Neural-network predictions (not simulated directly).

Task: estimate the ML-r2SCAN result for amorphous copper-zirconium-phosphorus (72 at.% Cu, 16 at.% Zr and 12 at.% P) (remark: a learned potential made the glass).
Answer: dens. 7.87 g/cm^3

Q: What does ML-r²SCAN+U+rVV10 give for monoclinic Cr$_{7}$O$_{33}$Rb$_{3}$Ti$_{8}$Y (Pc)?
A: The ΔH$_{f}$ is -2.73 eV/atom.

Q: What does ML-r²SCAN+rVV10 give for BiZnO2F (P21/m)?
A: The average electron effective mass is 0.81 m_0.

Task: estimate the ML-r2SCAN result for the (130) surface of tetragonal Co$_{4}$Cu$_{4}$Pr (P4$_{2}$/n).
Answer: electron work function 3.90 eV

Task: estimate the ML-r²SCAN with HSE06 band edges result for a Bi antisite on the Nb site in orthorhombic BiNb$_{5}$O$_{16}$Sr$_{2}$ (Pbcm) (in the growth regime where the defect forms most readily) (remark: further charges may be stable).
Answer: midgap formation energy 1.13 eV

Q: What does ML-r²SCAN with HSE06 band edges give for the AlGaN$_{2}$(10$\bar{1}$0)–BaGe$_{6}$ interface (remark: this method failed a lab check)?
A: The n-type barrier height is 1.55 eV.

Task: estimate the ML-r²SCAN+rVV10 result for non-crystalline Si0.8Na0.13Sn0.07O1.81 (remark: a learned potential made the glass).
Answer: dens. 2.56 g/cm^3

Q: What does ML-r2SCAN give for tetragonal Cu$_{2}$O$_{4}$Sc (I4$_{1}$/a)?
A: The electronic contribution to the dielectric constant from r2SCAN is 8.6.

Task: estimate the ML-r²SCAN+rVV10 on a learned potential's paths result for Bi vacancy hopping in triclinic BiPSb (P$\bar{1}$) (ion charge: 3, path: the easiest).
Answer: E$_{m}$ 0.85 eV

Q: What does ML-r²SCAN+U+rVV10 give for the (100) surface of Cs4MnCl6 (P4/mnc)?
A: The ionisation energy is 5.31 eV.

Task: estimate the ML-r²SCAN and r²SCAN+rVV10 result for monoclinic Al$_{2}$InSb$_{3}$ (Cc).
Answer: high-frequency dielectric constant ε$_{∞}$ 11.2

Task: estimate the ML-HSE06 result for the (001) surface of tetragonal CuO$_{6}$Sr$_{2}$U (I4/m) (from the bulk band edges).
Answer: ionisation energy 4.51 eV

Task: estimate the ML-r2SCAN result for monoclinic CuGaMg$_{4}$ (C2/c).
Answer: Drude plasma energy ħΩ_p 5.18 eV

Q: What does ML-r2SCAN give for orthorhombic Ag$_{2}$Ir$_{5}$Ta (Fddd)?
A: The elastic shear modulus is 109 GPa.

Task: estimate the ML-r2SCAN result for HfTa2N (P4/nmm).
Answer: Drude plasma energy ħΩ_p 4.69 eV

Q: What does ML-r2SCAN give for Hf7O13(SO3) (P1)?
A: The elastic shear modulus is 95 GPa.